Machine-learning estimates, not calculations

compound, system, theory, remark, (2+/+) charge transition level above the VBM [eV]
baddeleyite-type hafnium oxide, vanadium interstitial paired with B substituting for Hf, ML-DFT-HSE06, shallow levels aren't counted, 2.98